Ti₄CuN₂(010) (space group Cmcm) / ML-RPBE / E_ads(H) from RPBE -0.8 eV
LiCa₃Si₈(0001) (space group R3̄m) / ML-RPBE / energy of adsorption of CO (GGA-RPBE) -0.5 eV
Y₃PTe₂(010) (space group Immm) / ML-DFT-r2SCAN / adsorption energy E_ads of S at the r2SCAN level -1.7 eV
PrU₂O₆(101̄3) (space group P3̄m1) / ML-RPBE / E_ads(Cl) from RPBE -1.4 eV